These calculated values have been blurred a little, so none is exact.

System: substitutional N on Ge or Si sites at the Si0.75Ge0.25/Si(001) interface (0.84·10¹⁴ at./cm²) (remark: another sort of site lies lower; the alloy is an ordered stand-in; a nearly equal site gives another shift); functional: approximate r²SCAN; change in ΔE_v and ΔE_c (Si0.75Ge0.25 − Si): about 0.00 eV.
Checked the approximate r²SCAN ΔG_seg at grain boundaries for Be solute in Ta at 650 K and got -2.99 eV.
The (-/2-) defect level above the top of the valence band that approximate r²SCAN assigns to a defect pair of a Ta substitutional on Mo and a missing S atom in 2H-molybdenum disulfide is 1.1 eV.
With the approximate HSE06 functional, the (-/3-) defect level above the top of the valence band for a missing N atom in cubic boron nitride (remark: v_N(-3) can rearrange into a lower defect; v_N(-3) has rearranged away from the named sites; v_N can rearrange into a lower defect; at or just beyond a band edge in HSE06) works out to 5.56 eV.
The approximate r²SCAN value of the association energy for (Al(Zr)-N(O))′ formed from Al(Zr)′ + N(O)× (> 0 is attractive) for a defect pair of an Al substitutional on Zr and a N substitutional on O in HZO (Pc, ordered mixed crystal) is about 0.34 eV.
In approximate HSE06 + SOC, the ΔSBH for electrons associated with As for Si in plane 2 (site 2, with 2 Ge and 2 Si as neighbours) at a contact of amorphous Ti0.50(Si,Ge)0.50 on Si0.5Ge0.5, sample 12 is about -0.75 eV.
For the impurity energy difference (Al0.25Ga0.75As bulk minus GaAs bulk) for Si incorporated on Al or Ga sites at the Al0.25Ga0.75As/GaAs(001) heterojunction interface (1.56·10¹⁴ at./cm²), the approximate HSE06 value is 0.02 eV.
In approximate r²SCAN, the ΔG_seg at grain boundaries associated with Hg solute in Cu at 650 K is -0.39 eV.
Modelling Au solute in Cu at 450 K with approximate r²SCAN, one finds that the strongest segregation energy is about -0.82 eV.
